# Approximate values from a learned model (not first-principles results)

Within ML-r2SCAN, Sr₂UO₂(PO₄)₂ (space group P1̄) (T = 300 K) is found to have an isotopically pure lattice thermal conductivity of 1.5 W/(m K).
Within ML-r2SCAN, CoPdSe₄ (space group P2₁/c) is found to have a plasma frequency of 2.7 eV.
Ba₅CdSnTe₇S₂ (space group P1) was studied in ML-r²SCAN+rVV10, where its shear modulus equals 15 GPa.
LiNaCeCl6 (space group P-31c) was studied in ML-r²SCAN+rVV10, where its estimated band gap equals 1.8 eV.
Within ML-r2SCAN, In on SiGe(001) is found to have an interface energy of 0.5 J/m².
NaRbNi(PO₄)F (space group P2₁/c) (T = 300 K) was studied in ML-r²SCAN+U, where its isotopically pure lattice thermal conductivity equals 1.2 W/(m K).
amorphous Nb68Si28Bi4 oxide was studied in ML-r²SCAN with HSE06's shift (remark: a learned potential made the glass; this method failed a lab check), where its estimated Tauc gap equals 4.3 eV.
amorphous Ba39Al33Si18B10 oxynitride with 15% N was studied in ML-r²SCAN with HSE06's shift (remark: a learned potential made the glass; this method failed a lab check), where its estimated Tauc gap equals 4.6 eV.
P6₃/mcm Hf₅Al₃N (101̄0)/P6₃/mmc MoTe₂ (0001) was studied in ML-r²SCAN+rVV10 (remark: this method failed a lab check), where its work of separation equals 0.9 J/m².
Within ML-r²SCAN+rVV10, the HfTe₂/monolayer BiOI contact is found to have a unrelaxed work of separation of 0.2 J/m².
Within ML-HSE06+SOC, the interface of In₀.₈₁₂₅Ga₀.₁₈₇₅P with MgSe on a (001) In₀.₃₁₂₅Al₀.₆₈₇₅As substrate (remark: this method failed a lab check) is found to have a hole barrier from the first layer into the second of 1.3 eV.
Within ML-r2SCAN, CaMg₇TeO₇ (space group Pc) is found to have a bulk modulus of 106 GPa.
TaTiCu₅Ag₂ (space group P2₁/m) was studied in ML-r2SCAN, where its bulk modulus equals 149 GPa.
Pb on Tl's site in AgTlS2 (space group Pna21) was studied in ML-r²SCAN with HSE06 band edges (remark: further charges may be stable), where its transition level above valence band (0/-1) equals 0.7 eV.
Na₂CoMo₃SeO₁₀ (space group P2₁2₁2) was studied in ML-PBEsol+U (remark: without LO-TO splitting), where its highest zone-center phonon frequency equals 931 cm-1.
Within ML-r²SCAN+U, Sr₃MnY₂O₇ (space group P4mm) is found to have a mean electron effective mass of 0.6 m_e.
A neutral Fe monovacancy in iron thioaluminate (space group I4̄2m) (Fe-rich growth conditions) was studied in ML-r2SCAN, where its formation energy equals 1.7 eV.
Within ML-r2SCAN, V₁₀Si₆N (space group P3̄1m) is found to have a bulk modulus of 214 GPa.
a Cmcm Ta₃N₅ (110)/Fdd2 Au₂O₃ (010) junction was studied in ML-r²SCAN+rVV10 with HSE06 band edges, where its valence offset (film less substrate) equals 0.4 eV.
CuSc₂O₄ (space group Cmmm) was studied in ML-r²SCAN+U, where its shear modulus equals 64 GPa.
Pd(001) on Al-ended Ta2AlC(0001) (211 MAX structure) was studied in ML-r²SCAN+rVV10 (remark: this method failed a lab check), where its work of separation equals 5.0 J/m².
Within ML-r2SCAN, Sr₂(NO₃)(OH)₃ (space group P6̄2m) is found to have a mean electron effective mass of 4 m_e.
a La₅Si₃/AlGaN₂ (101̄0) Schottky junction was studied in ML-r2SCAN, where its interface energy equals 0.2 J/m².
Within ML-r²SCAN with HSE06 band edges, a N-on-Sc antisite defect in ordered Sc₀.₅Al₀.₅N (space group Pmc2₁) (remark: further charges may be stable) is found to have a transition level above valence band (0/-1) of 2.4 eV.
Within ML-r²SCAN+rVV10, the Ir (110)/monolayer PbI₂ contact is found to have a unrelaxed work of separation of 1.3 J/m².
a TiC/AlN (0001̄) Schottky junction was studied in ML-r²SCAN with HSE06 band edges (remark: this method failed a lab check), where its electron barrier equals 0.6 eV.
Within ML-r²SCAN with HSE06 band edges, a FeZn₁₃/GaN (101̄0) Schottky junction (remark: this method failed a lab check) is found to have an electron barrier of 1.2 eV.
Within ML-r2SCAN, crystalline WReN₂/a-ZrO₂, interfacial oxygen 2 nm⁻² (remark: a learned potential made the glass) is found to have a unrelaxed work of separation of 3.0 J/m².
amorphous Sb7Te65Si28 was studied in ML-r²SCAN+rVV10 (remark: a learned potential made the glass), where its formation energy equals 0.0 eV/atom.
Within ML-r2SCAN, Ni₉Be₂Cu₄ (space group I4̄2m) is found to have a formation energy of 0.0 eV/atom.
Within ML-r²SCAN+U, As24Al7GaO48 (space group P1) is found to have an estimated band gap of 3.1 eV.
Within ML-r²SCANh, ordered K₀.₅Na₀.₅AcN₂H₂ (space group Cm) is found to have a formation energy of -0.7 eV/atom.